Machine-learning estimates, not calculations

We ran ML-estimated r2SCAN+rVV10 on orthorhombic Cu₃Ge(100) grown on tetragonal ZnF₂(100) (remark: this method failed a lab check: work of separation) and found that its ideal work of separation is 0.56 J/m2.
We ran ML-estimated r2SCAN+rVV10 on hexagonal WC(101̄1) grown on tetragonal Hf₃Si₂(100) and found that its ideal work of separation is 4.39 J/m2.